Rough figures, taken from calculations and perturbed at random.

With the approximate DFT-HSE06 functional, the (−/0) acceptor level above the valence band for the C_i–Sc_Si pair in 4H-SiC works out to about 1.91 eV.
Approximate DFT-r2SCAN (3−/−) transition level above the valence band for the O_i–Si_N pair in beta-Si3N4 (remark: Si_N–O_i can rearrange into a lower defect): 4.2 eV.
The approximate DFT-HSE06 (−/0) acceptor level above the valence band for the Mg_Si–Hf_Si pair in β-Si3N4 is 0.65 eV.
Density functional theory with approximate DFT-HSE06 puts the (0/+) donor level above the valence band for the Li_Zn–Li_Zn pair in InGaZnO4 (#10, ordered alloy) (remark: the host may rearrange around Li_Zn–Li_Zn(+1); a lower state of Li_Zn–Li_Zn(+1) may be missing; the host may rearrange around Li_Zn–Li_Zn(0)) at 0.21 eV.
Approximate PBE0 puts the (−/0) acceptor level above the valence band for La_Hf in HfO2 (#29) at 1.22 eV.
Next is the V_Si–Ti_Si pair in 4H-SiC (remark: Ti_Si–v_Si(-1) can rearrange into a lower defect; Ti_Si–v_Si can rearrange into a lower defect), where approximate DFT-r2SCAN puts the (2−/−) double acceptor level above the valence band at about 1.7 eV.
For reference, the approximate DFT-HSE06 (+/2+) double donor level above the valence band for the Ca_Hf–C_O pair in monoclinic HfO2 (#14) (remark: the host may rearrange around C_O–Ca_Hf(+1)) is about 2.75 eV.
Note on the N_O–Li_Ga pair in monoclinic Ga2O3: (2+/3+) triple donor level above the valence band with approximate DFT-r2SCAN is 1.2 eV.
The value we adopt for the approximate PBE0 (2−/−) double acceptor level above the valence band of Sr on Zr's site next to a vacancy of O in monoclinic ZrO2 (P21/c) is about 4.82 eV.
For N on C's site next to Sn on C's site in C (Fd-3m), the approximate DFT-HSE06 (−/0) acceptor level above the valence band is about 3.55 eV.
For the Mg_Hf–Mg_Hf pair in HfZrO4 (#7, ordered alloy) (remark: the host may rearrange around Mg_Hf–Mg_Hf(-2); Mg_Hf–Mg_Hf(-4) can rearrange into a lower defect; Mg_Hf–Mg_Hf(-4) may not be converged), the approximate DFT-r2SCAN (4−/2−) transition level above the valence band is 1.23 eV.
Based on approximate PBE0, the (0/+) donor level above the valence band for the C_N–C_N pair in h-BN is estimated at about 0.76 eV.
